# Predictions of a model fitted to DFT for materials that may not exist (not first-principles results)

| crystal | space group | theory | estimated bandgap energy [eV] |
|---|---|---|---|
| La4PdSb3 | Cmc21 | ML-r2SCAN meta-GGA | 0.00 |